Within ML-r2SCAN+rVV10, amorphous La₂O₃-Al₂O₃-HfO₂-SiO₂ (30.5 mol% La₂O₃, 25.8 mol% Al₂O₃ and 10.9 mol% SiO₂, balance HfO₂) (remark: a learned potential made the glass) is found to have an energy of formation ΔEf of -3.56 eV per atom.

the TiSe₂–ML SnSe₂ interface was studied in ML-r2SCAN+rVV10, where its rigid work of separation equals 0.24 J/m².

Within ML-r2SCAN+rVV10, the Au (100) [Fm-3m]/Ti (10-10) [P6₃/mmc] interface (remark: this method failed a lab check) is found to have a work of separation W_sep of 4.40 J/m².

Within ML-r2SCAN+rVV10, Ag2HgCl4 in Fd-3m is found to have an effective mass (holes) of 1.92 mₑ.

Within ML-RPBE, a monoclinic AcNbO₄(001) slab in P2₁/c, #14 is found to have a RPBE adsorption energy of H of 1.00 eV.

monoclinic Zn₂SeO₅ in C2/c, #15 was studied in ML-r2SCAN meta-GGA, where its static relative permittivity equals 15.5.

Within an ML model of the study of adsorption in HSE06+D4 (starting from r2SCAN's structures), a trigonal Ir₂Pt(10-13) slab in P-3m1, #164 is found to have a ΔE_ads of H (HSE06-D4) of -0.78 eV.

P in Pt at 600 K was studied in ML-r2SCAN meta-GGA, where its GB segregation free energy equals -1.43 eV.

Within ML-r2SCAN meta-GGA, amorphous Y48Si38Pd14 oxide (remark: a learned potential made the glass) is found to have a per-atom formation energy of -3.15 eV per atom.

Within ML-HSEsol, tetragonal Li₂Si₃Sn₂ZnIn₃ in I-4m2, #119 is found to have a formation energy of -0.07 eV per atom.

trigonal Cs₂Tl₃PuO₆ in P-3m1, #164 was studied in ML-r2SCAN meta-GGA, where its effective mass (holes) equals 1.47 mₑ.

trigonal Li₂IrAgH₆ in P-3m1, #164 was studied in ML-r2SCAN meta-GGA, where its bulk modulus equals 38.7 GPa.

amorphous Sn69Zn24Mo7 oxide was studied in ML-r2SCAN+rVV10 (remark: a learned potential made the glass), where its volumetric mass density equals 6.37 g/cm3.

monoclinic In₂GeTe in P2₁, #4 was studied in ML-r2SCANh, where its high-frequency relative permittivity equals 13.6.

Within ML-r2SCAN meta-GGA, tetragonal Sc₂Co₂NiIrAl₂ in P-4m2, #115 is found to have an elastic shear modulus of 88 GPa.

Within ML-r2SCAN with HSE06 band edges, Ge on N's site in AlN in P63mc (in the growth that favours it most) (remark: further charges may be stable) is found to have a midgap formation energy of 6.04 eV.